Task: estimate the ML-PBEsol result for BaZnZrOs3PtAl2 [Pmmn].
Answer: formation energy -0.44 eV per atom

Q: What does ML-r2SCAN give for FeSbZr [Pnma] (remark: without LO-TO splitting)?
A: The highest phonon wavenumber at q = 0 (without LO–TO splitting) is 248 cm^-1.